Task: estimate the ML-r2SCAN and r2SCAN+rVV10 result for NaCl (Fm-3m).
Answer: electronic permittivity 2.40

Task: estimate the ML-r²SCAN result for amorphous CoTaP (atomic ratio Co:Ta:P = 72:6:22) (remark: a learned potential made the glass).
Answer: formation energy -0.17 eV/atom

Task: estimate the ML-r²SCAN result for AgSr on amorphous ZrO2 (remark: a learned potential made the glass).
Answer: unrelaxed work of separation 2.39 J/m²

Q: What does ML-r²SCAN give for ZrTi3Se6 (R-3)?
A: The energy of formation is -1.40 eV/atom.

Task: estimate the ML-r2SCAN+rVV10 with HSE06 band edges result for the nickel(100)/single-layer MoSSe (S side down) junction (remark: this method failed a lab check).
Answer: electron barrier 0.68 eV

Q: What does ML-HSE06 on a learned potential's paths give for V_O migration in SrMnGeO5 (P4_3) (ion charge: -2, path: the easiest)?
A: The migration barrier is 0.78 eV.

Task: estimate the ML-r2SCAN+rVV10 result for the zirconium nitride (100)/single-layer tin selenide junction.
Answer: unrelaxed work of separation 1.34 J/m²

Q: What does ML-r²SCAN give for paired Ca-on-Rh and Rh-on-Ca antisites in CaRhAl (Pbcm) (charge: 0)?
A: The energy to exchange two nearby atoms is 2.74 eV.